Estimates for ideal, clean interfaces

orthorhombic TiGe$_2$(010)/orthorhombic BaI$_2$(001) / surrogate r2SCAN+rVV10 (remark: this method failed a lab check: work of separation) / W$_{sep}$: 0.62 J/m²
film of Ti(0001) on SrO(001) / surrogate r2SCAN+rVV10 (remark: this method failed a lab check: a work of adhesion's change between two substrates) / W$_{sep}$: 1.54 J/m²
hexagonal Ho(10$\bar{1}$1)/zircon-type YVO$_4$(100) / surrogate r2SCAN+rVV10 (remark: this method failed a lab check: work of separation) / W$_{sep}$: 2.44 J/m²
monoclinic Sc$_2$Si$_2$O$_7$(010)/cubic CsH(110) / surrogate r2SCAN+rVV10 / W$_{sep}$: 1.31 J/m²